Estimates, from a fitted model

# ML-estimated fundamental gap [electron volts]; ML-estimated indentation hardness [GPa]; ML-estimated enthalpy of formation [eV/atom]; ML-estimated bulk modulus [GPa]
RbHgAsSe3: 1.83 0.76 -0.54 18.6
Zn₀.₈Mg₁.₂V₂O₇: 2.75 5.9 -2.48 77
RbHgCl₃: 3.45 0.458 -1.41 26.1
TlTbSnS₄ (space group P2₁): 1.98 1.62 -1.15 32.7
CuGeSbS: 0.94 3.90 -0.20 69
Li2PrIn5GeS12: 2.52 2.94 -1.04 47.6
Sr₃Mn₂O₇: 1.39 7.8 -2.65 138
Ga₄RuP₄: 1.68 8.8 -0.54 98